Neural-network predictions for materials that may not exist:

ordered Cs0.5K0.5GaH4 (space group R-3, #148) by ML-r²SCAN => predicted energy gap 5.54 eV
YZnAsO (space group P4/nmm), Zn vacancy by ML-r²SCAN with HSE06 band edges (remark: further charges may be stable) => E(0/−) - E_VBM 0.00 eV
Ho2Ni2Cu (space group P-3m1) by ML-r²SCAN => enthalpy of formation -0.34 eV/atom
Ca2PdV2O8 (space group P-1) by ML-HSE => optical dielectric constant 3.89
(110)-oriented BiFeO3 surface (space group C2/c, #15) by ML-r²SCAN+U => ionization potential (IP) 5.32 eV
BaPbSr2Te4 (space group Pmmm, #47) by ML-r²SCAN+rVV10 => valence-band hole effective mass 0.63 mₑ
Au3Bi4Pr3 (space group I-43d, #220) by ML-HSE (remark: 4f levels left out) => predicted energy gap 0.70 eV
Bi2CaMg2 (space group Ama2, #40), Ca interstitial (Ca_i) by ML-HSE (remark: further charges may be stable) => E(+/0) - E_VBM 0.88 eV
amorphous Si45Nb31Ti24 oxide by ML-r²SCAN+rVV10 (remark: a learned potential made the glass) => formation energy -2.98 eV/atom
K5LiIn2NHS5 (space group P-1), (10-1) surface by ML-r²SCAN => E_surf 0.27 J/m2
Dy2Se4V (space group R-3m, #166) by ML-r²SCAN+rVV10 => enthalpy of formation -1.80 eV/atom
Ga8Pd3Y3 (space group Immm, #71) by ML-r²SCAN => incompressibility 102 GPa